Estimates for ideal, clean interfaces

Task: estimate the ML-predicted r2SCAN+rVV10 result for hexagonal Mo2GaC(0001) on top of A15 Cr3Si(111).
Answer: separation work 5.66 J m⁻²

Task: estimate the ML-predicted r2SCAN+rVV10 result for Pm-3m YPd3(111) on Pm-3m ScAl3(111).
Answer: separation work 3.39 J m⁻²

Q: What does ML-predicted r2SCAN+rVV10 give for cubic HfRu(111) on top of orthorhombic ScGe2(010)?
A: The separation work is 4.23 J m⁻².

Q: What does ML-predicted r2SCAN+rVV10 give for bcc V(100) on top of orthorhombic Bi2GeO5(100) (remark: this method failed a lab check: work of separation)?
A: The separation work is 4.11 J m⁻².

Task: estimate the ML-predicted r2SCAN+rVV10 result for cubic CdF2(110) on top of tetragonal SnO2(100).
Answer: separation work 1.26 J m⁻²

Task: estimate the ML-predicted r2SCAN+rVV10 result for orthorhombic Ag2BaSnS4(100) on top of rhombohedral KYS2(0001).
Answer: separation work 0.24 J m⁻²

Q: What does ML-predicted r2SCAN+rVV10 give for hexagonal YCu5(11-21) on top of tetragonal HfH2(101)?
A: The separation work is 2.3 J m⁻².

Task: estimate the ML-predicted r2SCAN+rVV10 result for tetragonal SrTiN2(001) on top of cubic AlAs(110).
Answer: separation work 0.94 J m⁻²

Q: What does ML-predicted r2SCAN+rVV10 give for Pm-3m PdCu3(110) on P63/mmc Ti2GaN(10-10)?
A: The separation work is 2.09 J m⁻².

Q: What does ML-predicted r2SCAN+rVV10 give for B2 ErMg(100) on top of cubic NbC(100)?
A: The separation work is 2.52 J m⁻².

Task: estimate the ML-predicted r2SCAN+rVV10 result for orthorhombic YF3(101) on top of cubic CeO2(111).
Answer: separation work 0.91 J m⁻²

Task: estimate the ML-predicted r2SCAN+rVV10 result for hexagonal CuS(0001) on top of orthorhombic Si2N2O(010) (remark: this method failed a lab check: work of separation).
Answer: separation work 0.99 J m⁻²

Task: estimate the ML-predicted r2SCAN+rVV10 result for rhombohedral Ni3S2(10-11) on top of B2 TiRe(110).
Answer: separation work 3.46 J m⁻²

Task: estimate the ML-predicted r2SCAN+rVV10 result for tetragonal NbPd3(112) on top of tetragonal CoSn2(100).
Answer: separation work 2.4 J m⁻²

Q: What does ML-predicted r2SCAN+rVV10 give for Pm-3m SrMg(110) on R-3m PdCoO2(01-12)?
A: The separation work is 2.45 J m⁻².

Q: What does ML-predicted r2SCAN+rVV10 give for tetragonal Nb5Se4(110) on top of rutile RuO2(101)?
A: The separation work is 2.08 J m⁻².

Task: estimate the ML-predicted r2SCAN+rVV10 result for NaTl-type LiGa(111) on top of cubic Si(111) (remark: this method failed a lab check: work of separation).
Answer: separation work 1.93 J m⁻²

Task: estimate the ML-predicted r2SCAN+rVV10 result for Pa-3 PdAs2(110) on F-43m CdSe(110) (remark: this method failed a lab check: work of separation).
Answer: separation work 0.92 J m⁻²

Q: What does ML-predicted r2SCAN+rVV10 give for L10 NbIr(100) on top of perovskite CaSnO3(001) (remark: this method failed a lab check: work of separation)?
A: The separation work is 3.67 J m⁻².

Q: What does ML-predicted r2SCAN+rVV10 give for fcc Au(111) on top of hexagonal Ta2GaC(0001)?
A: The separation work is 4.16 J m⁻².

Q: What does ML-predicted r2SCAN+rVV10 give for bcc V(110) on top of cubic PbS(111) (remark: this method failed a lab check: work of separation)?
A: The separation work is 2.11 J m⁻².

Q: What does ML-predicted r2SCAN+rVV10 give for C2/m AlNbO4(001) on P-3m1 MgO2H2(0001)?
A: The separation work is 0.52 J m⁻².

Q: What does ML-predicted r2SCAN+rVV10 give for orthorhombic W2C(010) on top of CsCl-type ThTe(111)?
A: The separation work is 3.68 J m⁻².

Task: estimate the ML-predicted r2SCAN+rVV10 result for MoSi2-type TaNi2(001) on top of hexagonal MgB2(10-11).
Answer: separation work 3.77 J m⁻²

Q: What does ML-predicted r2SCAN+rVV10 give for orthorhombic Sr2SnS4(010) on top of orthorhombic PbBi2S4(001)?
A: The separation work is 0.49 J m⁻².

Task: estimate the ML-predicted r2SCAN+rVV10 result for cubic K2Se(111) on top of trigonal TiS2(0001).
Answer: separation work 0.36 J m⁻²

Q: What does ML-predicted r2SCAN+rVV10 give for orthorhombic YSi(010) on top of orthorhombic CaAg(010)?
A: The separation work is 1.08 J m⁻².

Q: What does ML-predicted r2SCAN+rVV10 give for cubic MgPd(111) on top of orthorhombic ZrGe2(021)?
A: The separation work is 2.65 J m⁻².

Q: What does ML-predicted r2SCAN+rVV10 give for rhombohedral Ni3C(01-12) on top of tetragonal Sn(101)?
A: The separation work is 3.17 J m⁻².

Q: What does ML-predicted r2SCAN+rVV10 give for tetragonal MnPd(110) on top of hcp Lu(0001)?
A: The separation work is 3.35 J m⁻².

Task: estimate the ML-predicted r2SCAN+rVV10 result for hexagonal Pt2Ge(10-10) on top of cubic ZrN(100).
Answer: separation work 2.64 J m⁻²

Q: What does ML-predicted r2SCAN+rVV10 give for cubic Fe4N(111) on top of orthorhombic BaCO3(001) (remark: this method failed a lab check: work of separation)?
A: The separation work is 0.52 J m⁻².